Approximate values from a learned model for real and hypothetical materials (not simulated directly).

formula	symmetry	system	method	remark	result
a-(TiO2)0.78(Nb2O5)0.159(Ta2O5)0.061	-	-	ML-r2SCAN+rVV10	a learned potential made the glass	mass density (ρ) 4.58 g/cm3
Si3H6MnN4O4	Pca2_1	-	ML-r2SCAN+rVV10	-	average electron effective mass 0.70 m₀
GaP–a-B0.6Lu0.4O1.5 interface	-	-	ML-r2SCAN with hybrid band edges	a learned potential made the glass; this method failed a lab check	conduction band offset (insulator minus the semiconductor) 2.50 eV
NdAl2AgGe	I4mm	-	ML-r2SCAN meta-GGA	-	ρ(300 K) 27.3 μΩ·cm
CaZn2Sn	Fm-3m	(110) surface	ML-r2SCAN meta-GGA	-	γ_surf 0.50 J/m2
RbAuO	Cmcm	-	ML-r2SCAN+rVV10	without LO-TO splitting	highest optical phonon frequency at Γ 554 cm^-1
CaSi2N2O10	P-42m	Ca–Si exchange defect, charge: 0	ML-r2SCAN meta-GGA	-	energy cost of swapping two nearby atoms 5.30 eV
Cd2SnSiP4	I-4	substitutional Ga on the Sn site, under the most favorable growth conditions for the defect	ML-r2SCAN with HSE06 band edges	further charges may be stable	formation energy with the Fermi level at midgap 0.11 eV
V (110) on top of Sr-terminated SrHfO3 (010) (orthorhombic perovskite structure)	-	-	ML-r2SCAN+rVV10 with HSE06 band edges	-	n-type Schottky barrier height 1.26 eV
LiInSiF6	P1	-	ML-HSE06 hybrid DFT	-	ion-clamped dielectric constant 2.35
Sn	I4_1/amd	dilute-limit Ti incorporation	ML-r2SCAN meta-GGA	-	impurity solution energy relative to its pure element 0.63 eV
BAs (110)/Ca3GeO (110) interface	-	-	ML-r2SCAN+rVV10 with HSE06 band edges	-	ΔEv (film relative to the substrate) -0.71 eV
a-(SiO2)0.805(B2O3)0.149(TeO2)0.046	-	-	ML-r2SCAN+rVV10	a learned potential made the glass	mass density (ρ) 2.26 g/cm3
SrF2	P4_2/mnm	(211) slab	ML-r2SCAN meta-GGA	-	valence band maximum below the vacuum level 7.46 eV
interface of In0.1875Al0.0625Ga0.75As with AlSb on GaSb(110)	-	-	ML-HSE06 with spin–orbit coupling	this method failed a lab check	ΔEv (first layer relative to the second layer) -0.02 eV
Ta3Ag3Sn2Bi6Pb2O24	P6_3mc	-	ML-HSE06 hybrid DFT	-	ΔEf -1.56 eV atom⁻¹